Approximate values from a learned model for possibly hypothetical materials (not calculations).

[ML-r2SCAN] Y3CoAl3Sn2 intermetallic in No. 189, neutral yttrium vacancy, at the Y-rich extreme: E_f = 3.16 eV
[ML-r2SCAN+rVV10] yttrium copper telluride Y3CuTe2 in No. 160, neutral tellurium vacancy, at the Te-rich extreme: E_f = 4.14 eV
[ML-r2SCAN] SrMgSiO4 in Pnma, neutral Mg vacancy, Mg-rich: E_f = 9.38 eV
[ML-r2SCAN] magnesium hafnium oxide Mg6HfO8 in No. 225, neutral magnesium vacancy, at the Mg-rich extreme: E_f = 8.67 eV
[ML-r2SCAN] KInMo2O8 in P2/c, neutral K vacancy, K-rich: E_f = 5.97 eV
[ML-r2SCAN] Sc6AsO5 in C2/m, neutral As vacancy, As-rich: E_f = 3.28 eV
[ML-r2SCAN] YIr2Pt5Al4 intermetallic in No. 51, neutral iridium vacancy, at the Ir-rich extreme: E_f = 1.13 eV
[ML-r2SCAN] copper molybdenum oxide Cu3MoO6 in No. 146, neutral copper vacancy, at the Cu-rich extreme: E_f = 2.07 eV
[ML-r2SCAN] GeMo4S8 in R3m, neutral S vacancy, S-rich: E_f = 2.87 eV
[ML-r2SCAN] Cd2B9N9 in No. 160, neutral nitrogen vacancy, at the N-rich extreme: E_f = 6.24 eV
[ML-r2SCAN] cobalt tungsten carbide CoWC2 in No. 194, neutral carbon vacancy, at the C-rich extreme: E_f = -0.07 eV
[ML-r2SCAN] magnesium molybdenum oxide MgMoO in No. 129, neutral oxygen vacancy, at the O-rich extreme: E_f = 5.85 eV
[ML-r2SCAN+U] manganese niobium cobalt oxide MnNb4CoO12 in No. 1, neutral oxygen vacancy, at the O-rich extreme: E_f = 5.30 eV
[ML-r2SCAN] potassium gallium germanide KGa3Ge in No. 107, neutral potassium vacancy, at the K-rich extreme: E_f = 1.72 eV
[ML-r2SCAN+rVV10] ordered MgSe0.5S0.5 in No. 122, neutral sulfur vacancy, at the S-rich extreme: E_f = 4.85 eV
[ML-r2SCAN] zinc nickel oxide ZnNi3O7 in No. 148, neutral oxygen vacancy, at the O-rich extreme: E_f = 1.51 eV
[ML-r2SCAN+rVV10] In2SrSiSe6 in No. 58, neutral selenium vacancy, at the Se-rich extreme: E_f = 1.76 eV
[ML-r2SCAN] MnNi6Ir intermetallic in No. 123, neutral iridium vacancy, at the Ir-rich extreme: E_f = 1.57 eV
[ML-r2SCAN+rVV10] In2SiSeS2 in No. 2, neutral sulfur vacancy, at the S-rich extreme: E_f = 2.38 eV
[ML-r2SCAN] GaAl2Sb3 in Cm, neutral Ga vacancy, Ga-rich: E_f = 2.45 eV
[ML-r2SCAN+rVV10] AgBi5S8 in F-43m, neutral S vacancy, S-rich: E_f = 1.47 eV
[ML-r2SCAN+rVV10] RbSbO3 in No. 4, neutral antimony vacancy, at the Sb-rich extreme: E_f = 8.20 eV
[ML-r2SCAN] Bi2TeSe2 in No. 160, neutral selenium vacancy, at the Se-rich extreme: E_f = 1.94 eV
[ML-r2SCAN] MgCd2BeS4 in Pc, neutral Mg vacancy, Mg-rich: E_f = 5.98 eV
[ML-r2SCAN] LiRuIn2 in Fm-3m, neutral In vacancy, In-rich: E_f = 1.30 eV
[ML-r2SCAN] Sr3Ga2N2S2 in No. 162, neutral sulfur vacancy, at the S-rich extreme: E_f = 5.02 eV
[ML-r2SCAN] lanthanum nickel platinum arsenide La2NiPt4As3 in No. 115, neutral arsenic vacancy, at the As-rich extreme: E_f = 1.86 eV
[ML-r2SCAN] CuZn2(PO4)2 in P-1, neutral Cu vacancy, Cu-rich: E_f = 3.99 eV
[ML-r2SCAN+rVV10] Re2O5(SeO4)2 in Pba2, neutral O vacancy, O-rich: E_f = 0.94 eV
[ML-r2SCAN] ThFe2SiC in No. 63, neutral carbon vacancy, at the C-rich extreme: E_f = 1.87 eV
[ML-r2SCAN] Sr3CdO4 in I-43m, neutral O vacancy, O-rich: E_f = 5.00 eV
[ML-r2SCAN] LuMnFe2GeMo2 in R-3m, neutral Mo vacancy, Mo-rich: E_f = 1.81 eV